Formula	Space group	Case	Method	Remark	Result
Ge	P6<sub>3</sub>/mmc, no. 194	Ti at infinite dilution	ML-r²SCAN	-	enthalpy of dissolution of the solute from its elemental form 0.55 eV
AgCrHfS<sub>4</sub>	Cm, no. 8	-	ML-r²SCAN	-	average electron effective mass 0.86 mₑ
Cs<sub>2</sub>NaGdH<sub>4</sub>F<sub>2</sub>	I4/mmm, no. 139	-	ML-r²SCAN+rVV10	-	m<sub>h</sub> 1.07 mₑ
hafnium diselenide monolayer supported on hafnium ditelluride	-	-	ML-r²SCAN+rVV10 with HSE06 band edges	this method failed a lab check	n-type Schottky barrier 0.26 eV